Provenance: each value below was estimated by a machine-learned model emulating the named method, and none was calculated or measured. Some random noise has been added.

Q: What is the ML-estimated r2SCAN+rVV10 impurity-modified work of separation for Os(0001) on rutile-structured TiO₂(100) with 0.60 ML of N where the two meet (remark: this method failed a lab check: a work of adhesion's change between two substrates)? A: about 0.57 J/m2.
For reference, the ML-estimated r2SCAN+rVV10 impurity-modified work of separation for the Pb(001)/TaN-terminated ε-TaN-structured TaN(112̄1) stack with an amount of Cr equivalent to 0.44 ML between the layers (remark: this method has passed no lab check, and failed one on pairs that react) is 1.9 J/m2.
For a system consisting of the Fe(110)/Pd-terminated PdCoO₂(0001) stack with F impurities at 5.8e14 cm⁻² between the layers (remark: not checked against measurements), the ML-estimated r2SCAN meta-GGA relaxed work of separation (impurity left on the energetically preferred surface) is about 2.1 J/m2.
For a film of CuZn(110) on MgO(110) with Mn at 10.7 atoms per nm² at the interface (remark: not checked against measurements), ML-estimated r2SCAN meta-GGA gives the relaxed work of separation (cost per unit area of detaching the film, with the impurity on the more favourable face) as 2.3 J/m2.
In the ML-estimated r2SCAN+rVV10 description of PdCoO₂(011̄2) covered first with an amount of B equivalent to 0.47 ML and then with Pt(111) (remark: this method has passed no lab check, and failed one on pairs that react), the relaxed separation energy per unit area is 2.7 J/m2.
Evaluating the relaxed work of separation (cost per unit area of detaching the film, with the impurity on the more favourable face) for the In(101)/VC(110) junction incorporating H at a coverage of 0.56 ML (remark: not checked against measurements) with ML-estimated r2SCAN meta-GGA gives 0.8 J/m2.
Result for the interface between Ni(111) and rock salt-structured TaN(001) containing an amount of Cl equivalent to 3/4 ML (remark: not checked against measurements), ML-estimated r2SCAN meta-GGA level, relaxed separation work (lower of the values for leaving the impurity on the film or on the substrate): 1.7 J/m2.
Method: ML-estimated r2SCAN meta-GGA; property: relaxed work of separation; structure: a film of Pt(111) on B-terminated TiB₂(0001) with 0.33 ML of B at the interface (remark: not checked against measurements); value: 2.7 J/m2.
Within the ML-estimated r2SCAN meta-GGA approximation, the work of separation (relaxed, with the impurity staying on whichever surface gives the lower energy) for Ir(001) in contact with Na₂O(111) across an interface containing O at 2.9 atoms per nm² (remark: not checked against measurements) takes the value about 0.44 J/m2.
Based on ML-estimated r2SCAN meta-GGA, the relaxed work of separation (impurity left on the energetically preferred surface) for an interface holding 2.12 ML of O between Ba(110) and Ta₂C(011̄1) (remark: not checked against measurements) is estimated at about 3.06 J/m2.
Result for MgO(110) coated with CuZn(110), with 9.4 atoms/nm² of N at the boundary (remark: not checked against measurements), ML-estimated r2SCAN meta-GGA level, relaxed work of adhesion: 0.87 J/m2.
The separation energy per unit area (after relaxation, impurity kept on the side that minimizes the energy) obtained with ML-estimated r2SCAN+rVV10 for a film of Ta(110) on N-terminated Ta₂N(1̄21̄1) with 2.9e14 N atoms per square centimetre at the interface (remark: this method has passed no lab check, and failed one on pairs that react) is 4.24 J/m2.
The ML-estimated r2SCAN+rVV10 prediction for the interfacial work of separation (both surfaces relaxed, impurity retained by the one that binds it more strongly) of Ti-terminated Ti₂AlN(0001) coated with Nb(110), with F at a dose of 2.6e14 cm^-2 at the boundary (remark: this method has passed no lab check, and failed one on pairs that react) is 3.7 J/m2.
Result for Sc(0001) deposited over 8.0e14 S atoms per square centimetre on VB(111) (remark: this method has passed no lab check, and failed one on pairs that react), ML-estimated r2SCAN+rVV10 level, relaxed separation energy per unit area: 1.1 J/m2.
For ZnO(101̄0) coated with Ag(001), with 2.0e14 atoms/cm² of Mn at the boundary (remark: this method failed a lab check: a work of adhesion's change between two substrates), the ML-estimated r2SCAN+rVV10 relaxed work of separation (cost per unit area of detaching the film, with the impurity on the more favourable face) is 1.7 J/m2.
